{"compound": "ZnGe2VO6", "space_group": "P21/c, No. 14", "method": "ML-r2SCAN+U", "largest magnetic moment from the spin density integrated over an atomic sphere [μB]": 2.23}
{"compound": "Ca2NBr", "space_group": "P-421m, No. 113", "system": "at T = 300 K", "method": "ML-r²SCAN", "lattice component of thermal diffusivity [mm²/s]": 2.11}
{"compound": "Ca8Rh2Au3", "space_group": "Cmmm, No. 65", "method": "ML-r²SCAN", "atomization energy per atom [eV atom⁻¹]": 3.46}
{"compound": "YIr3In2", "space_group": "P4/mmm, No. 123", "method": "ML-r²SCAN", "mean imaginary part of the interband dielectric function from 800 to 2500 nm": 31.7}